Estimates, from a fitted model

Columns: ML-estimated elastic stiffness c_11 [GPa]; ML-estimated formation enthalpy [eV/atom]; ML-estimated Debye temperature [K]; ML-estimated volume per atom [Å³]; ML-estimated fusion temperature [kelvins]
LaPb: 83 -0.74 176 32 1650
Mn₂.₄₃Fe₀.₄₇Ca₀.₁₂Al₁.₉₈Si₂.₇Ge₀.₃O₁₂: 301 -2.88 711 9.9 1660
Cu₀.₉₅Pt₁.₀₅: 327 -0.12 310 13.6 1512
tetragonal YB₂Rh₂C [I4/mmm, no. 139]: 287 -0.61 389 12.2 2007
cubic ZrB₀.₄₇C₀.₄₇ [Fm3̄m, no. 225]: 371 -0.92 584 13.9 2743
I₃N: 13.6 0.35 102 37 306
PbS₂: 79 -0.36 206 24 1021
Na₂CdI₄: 19.5 -1.14 115 38 648